ML-r2SCAN+rVV10 gives I4/mmm Ba2ZnN2(001) on Pnma SrCaSi(100) (remark: this method failed a lab check) a work of separation (WoS) of 1.16 J m-2.

ML-r²SCAN predicts that amorphous Al$_{2}$O$_{3}$-TeO$_{2}$ (46.2 mol% TeO$_{2}$, balance Al$_{2}$O$_{3}$) (remark: a learned potential made the glass) has an estimated gap with tail states of 3.04 eV.